ML-r²SCAN+U shifted to the HSE06 gap gives Cu10UGdSr3O12 (space group P-1) a threshold energy for direct absorption of 10 per micrometer of 3.01 eV.
ML-r²SCAN shifted to the HSE06 gap gives GaCuLa2S5 (space group Cmc2_1) a threshold energy for direct absorption of 10 per micrometer of 3.07 eV.
ML-r²SCAN shifted to the HSE06 gap gives AlGaMgO4 (space group Imma) a threshold energy for direct absorption of 10 per micrometer of 6.47 eV.
ML-r²SCAN+rVV10 shifted to the HSE06 gap gives PdCs2Br6 (space group I4/mmm) a threshold energy for direct absorption of 10 per micrometer of 2.06 eV.
ML-r²SCAN shifted to the HSE06 gap gives Rh5Hg4Ga5Sr6O25 (space group P1) a threshold energy for direct absorption of 10 per micrometer of 3.15 eV.
ML-r²SCAN+rVV10 shifted to the HSE06 gap predicts that CaTeS3 (space group Pnma) has a threshold energy for direct absorption of 10 per micrometer of 2.88 eV.
ML-r²SCAN shifted to the HSE06 gap gives PuCrPbO6 (space group P-31c) a threshold energy for direct absorption of 10 per micrometer of 1.86 eV.
ML-r²SCAN shifted to the HSE06 gap gives ZnCaO2 (space group P2_1/c) a threshold energy for direct absorption of 10 per micrometer of 4.73 eV.
ML-r²SCAN+rVV10 shifted to the HSE06 gap predicts that AlKRb2Sb2 (space group Ibam) has a threshold energy for direct absorption of 10 per micrometer of 2.25 eV.
ML-r²SCAN+rVV10 shifted to the HSE06 gap predicts that VN2F6 (space group Cm) has a threshold energy for direct absorption of 10 per micrometer of 6.42 eV.
ML-r²SCAN+U shifted to the HSE06 gap predicts that BaNiS2O8 (space group C2/m) has a threshold energy for direct absorption of 10 per micrometer of 6.71 eV.
ML-r²SCAN shifted to the HSE06 gap predicts that Mn8SrBa3P8 (space group P2/m) has a threshold energy for direct absorption of 10 per micrometer of 1.70 eV.
ML-r²SCAN shifted to the HSE06 gap gives Ba2LaCu2GaO7 (space group Ima2) a threshold energy for direct absorption of 10 per micrometer of 3.15 eV.
ML-r²SCAN+rVV10 shifted to the HSE06 gap gives C20H24CuBr18O8 (space group P-1) a threshold energy for direct absorption of 10 per micrometer of 4.37 eV.
ML-r²SCAN+U shifted to the HSE06 gap gives Mg2CuSrF8 (space group P2_1) a threshold energy for direct absorption of 10 per micrometer of 7.78 eV.
ML-r²SCAN shifted to the HSE06 gap predicts that PaNa2SbO6 (space group R-3) has a threshold energy for direct absorption of 10 per micrometer of 5.56 eV.
ML-r²SCAN+rVV10 shifted to the HSE06 gap gives FeZnH2I2O8 (space group Pnma) a threshold energy for direct absorption of 10 per micrometer of 4.65 eV.
ML-r²SCAN+U shifted to the HSE06 gap gives Sn5Ni3LuB3O15 (space group C2/m) a threshold energy for direct absorption of 10 per micrometer of 3.06 eV.
ML-r²SCAN+rVV10 shifted to the HSE06 gap gives C8H24N4O20Nb4 (space group P-1) a threshold energy for direct absorption of 10 per micrometer of 5.43 eV.
ML-r²SCAN+rVV10 shifted to the HSE06 gap predicts that HfRb2SiSCl5F9 (space group P-1) has a threshold energy for direct absorption of 10 per micrometer of 4.89 eV.
ML-r²SCAN shifted to the HSE06 gap gives Bi7Ni16InV8O48 (space group P-4) a threshold energy for direct absorption of 10 per micrometer of 3.58 eV.
ML-r²SCAN shifted to the HSE06 gap with spin–orbit coupling predicts that ZnK2Cl4 (space group Pnma) has a threshold energy for direct absorption of 10 per micrometer of 6.61 eV.
ML-r²SCAN shifted to the HSE06 gap gives Na3H5Cr4O16 (space group P1) a threshold energy for direct absorption of 10 per micrometer of 4.30 eV.
ML-r²SCAN shifted to the HSE06 gap predicts that ReLa3O8 (space group P1) has a threshold energy for direct absorption of 10 per micrometer of 3.75 eV.
ML-r²SCAN shifted to the HSE06 gap gives Tc3Ba3Cs3O13 (space group P3_121) a threshold energy for direct absorption of 10 per micrometer of 2.16 eV.
ML-r²SCAN shifted to the HSE06 gap gives Bi2TeO4S (space group P4/mmm) a threshold energy for direct absorption of 10 per micrometer of 2.76 eV.
ML-r²SCAN+rVV10 shifted to the HSE06 gap gives ScSr2O3Br (space group P4/nmm) a threshold energy for direct absorption of 10 per micrometer of 6.46 eV.
ML-r²SCAN+U shifted to the HSE06 gap predicts that Li2MnFeF6 (space group R-3m) has a threshold energy for direct absorption of 10 per micrometer of 7.36 eV.
ML-r²SCAN shifted to the HSE06 gap predicts that LiLaSe2 (space group R-3m) has a threshold energy for direct absorption of 10 per micrometer of 3.38 eV.
ML-r²SCAN shifted to the HSE06 gap with spin–orbit coupling gives Er2Tl3BiF18 (space group P-3m1) a threshold energy for direct absorption of 10 per micrometer of 4.71 eV.
ML-r²SCAN+U shifted to the HSE06 gap gives Pt5Cr2O18P4 (space group C2) a threshold energy for direct absorption of 10 per micrometer of 2.96 eV.
ML-r²SCAN+rVV10 shifted to the HSE06 gap gives C6H16N2O6P2Hg (space group C2/c) a threshold energy for direct absorption of 10 per micrometer of 6.19 eV.